A fitted model's guesses for possibly hypothetical materials (not calculations).

the β-Al0.5In0.25Ga1.25O3/β-Al0.5In0.5GaO3 heterojunction on a (−201) β-In0.25Ga1.75O3 substrate was studied in an ML model of a dielectric-dependent hybrid + spin-orbit coupling (remark: this method failed a lab check), where its valence band step from the second layer to the first layer equals -0.20 eV.
Within an ML model of a dielectric-dependent hybrid + spin-orbit coupling, the Ca0.5Pb0.5Zr0.5Hf0.5O3/KTaO3 heterojunction on a (001) SrTi0.75Ge0.25O3 substrate (remark: this method failed a lab check) is found to have a valence band step from the second layer to the first layer of 1.34 eV.